According to ML-r²SCAN, Na15Ge4 (Pnma, orthorhombic) has a ratio of bulk modulus to shear modulus of 1.74.

At the ML-r²SCAN level, ScYZr2 (R-3m, rhombohedral) shows a ratio of bulk modulus to shear modulus of 1.92.

According to ML-r²SCAN, Gd4KSi2BC4O18 (Cmcm, orthorhombic) has a ratio of bulk modulus to shear modulus of 2.00.

According to ML-r²SCAN, Au2AgSc3Hf3 (Cmmm, orthorhombic) has a ratio of bulk modulus to shear modulus of 2.30.

According to ML-r²SCAN, Ga6Pt4Pd (P-6m2, hexagonal) has a ratio of bulk modulus to shear modulus of 4.57.

According to ML-r²SCAN, BaCa3Ge4Pd3Pt (R-3m) has a ratio of bulk modulus to shear modulus of 2.30.

According to ML-r2SCAN+rVV10, Sr2SiTe2Se2 (P2_1/m, monoclinic) has a ratio of bulk modulus to shear modulus of 1.94.

At the ML-r²SCAN level, In2MoNb4As (P-6m2, hexagonal) shows a ratio of bulk modulus to shear modulus of 2.54.

At the ML-r²SCAN level, HfTeMn (C2/m, monoclinic) shows a ratio of bulk modulus to shear modulus of 1.69.

At the ML-r²SCAN level, HgHo2O4 (C2/m, monoclinic) shows a ratio of bulk modulus to shear modulus of 2.38.

At the ML-r²SCAN level, HfTiZnCr6Ge (Immm) shows a ratio of bulk modulus to shear modulus of 1.30.

At the ML-r²SCAN level, Bi3BTe6 (Cmc2_1, orthorhombic) shows a ratio of bulk modulus to shear modulus of 2.78.

At the ML-r²SCAN level, RhAlMn2 (Cmcm, orthorhombic) shows a ratio of bulk modulus to shear modulus of 1.90.

According to ML-r²SCAN, Hf2Sc3Ge4 (C2/m, monoclinic) has a ratio of bulk modulus to shear modulus of 1.70.

At the ML-r²SCAN level, WCs2Se4 (Pnma, orthorhombic) shows a ratio of bulk modulus to shear modulus of 1.82.

According to ML-r²SCAN, Cr3Mo (Immm, orthorhombic) has a ratio of bulk modulus to shear modulus of 1.209.

According to ML-r²SCAN, Ga7Ni5Y (Pm, monoclinic) has a ratio of bulk modulus to shear modulus of 2.15.

At the ML-r²SCAN level, VCd2Cs3S6 (C2/c, monoclinic) shows a ratio of bulk modulus to shear modulus of 2.37.

According to ML-r²SCAN, SnAu3Ba2 (Pmm2, orthorhombic) has a ratio of bulk modulus to shear modulus of 2.61.

At the ML-r²SCAN level, Zn16Cr8In6Sn2S (C2/m) shows a ratio of bulk modulus to shear modulus of 1.85.

According to ML-r²SCAN, Nb4TaCu15S20 (C2/m, monoclinic) has a ratio of bulk modulus to shear modulus of 1.77.

According to ML-r²SCAN, CuRbCl3 (P2_1/c, monoclinic) has a ratio of bulk modulus to shear modulus of 2.10.

At the ML-r2SCAN+U level, Ba5O8 (C2/m) shows a ratio of bulk modulus to shear modulus of 2.20.

According to ML-r²SCAN, VGaP (P-3m1, trigonal) has a ratio of bulk modulus to shear modulus of 1.61.